* La<sub>2</sub>Se<sub>3</sub>AuSn<sub>4</sub> (No. 115): ML-r2SCAN meta-GGA ε<sub>2</sub> at 3 eV excluding the intraband (Drude) term 13.4
* Cu<sub>5</sub>Pt<sub>6</sub>Mn (No. 65): ML-r2SCAN meta-GGA ε<sub>2</sub> at 3 eV excluding the intraband (Drude) term 12.9
* MnRb<sub>2</sub>Br (No. 44): ML-r²SCAN+rVV10 ε<sub>2</sub> at 3 eV excluding the intraband (Drude) term 1.50
* Sc6AlCu3Ni2 (Amm2): ML-r2SCAN meta-GGA ε<sub>2</sub> at 3 eV excluding the intraband (Drude) term 10.6
* Zn<sub>2</sub>Y<sub>6</sub>Sb (No. 71): ML-r2SCAN meta-GGA ε<sub>2</sub> at 3 eV excluding the intraband (Drude) term 8.9
* ScTi2S4 (Cm): ML-r2SCAN meta-GGA ε<sub>2</sub> at 3 eV excluding the intraband (Drude) term 6.24
* CuNiSrAs<sub>2</sub> (No. 119): ML-r2SCAN meta-GGA ε<sub>2</sub> at 3 eV excluding the intraband (Drude) term 6.83
* Pd<sub>3</sub>La<sub>2</sub>P (No. 69): ML-r2SCAN meta-GGA ε<sub>2</sub> at 3 eV excluding the intraband (Drude) term 12.0
* Ga<sub>3</sub>ZnTi<sub>2</sub> (No. 65): ML-r2SCAN meta-GGA ε<sub>2</sub> at 3 eV excluding the intraband (Drude) term 15.9
* Si<sub>3</sub>S (No. 25): ML-r²SCAN+rVV10 ε<sub>2</sub> at 3 eV excluding the intraband (Drude) term 10.4
* Zn<sub>5</sub>Mg (No. 1): ML-r2SCAN meta-GGA ε<sub>2</sub> at 3 eV excluding the intraband (Drude) term 10.8
* BiAuCa<sub>2</sub> (No. 123): ML-r²SCAN+rVV10 ε<sub>2</sub> at 3 eV excluding the intraband (Drude) term 8.0
* Sc<sub>2</sub>La<sub>4</sub>Sb<sub>3</sub>P<sub>3</sub> (No. 41): ML-r2SCAN meta-GGA ε<sub>2</sub> at 3 eV excluding the intraband (Drude) term 12.6
* Mo<sub>4</sub>W<sub>3</sub>Ta (No. 47): ML-r2SCAN meta-GGA ε<sub>2</sub> at 3 eV excluding the intraband (Drude) term 22.2
* ZrAs<sub>4</sub>Ni<sub>5</sub> (No. 123): ML-r2SCAN meta-GGA ε<sub>2</sub> at 3 eV excluding the intraband (Drude) term 12.0
* Sc<sub>2</sub>Au<sub>2</sub>Sr (No. 11): ML-r²SCAN+rVV10 ε<sub>2</sub> at 3 eV excluding the intraband (Drude) term 6.30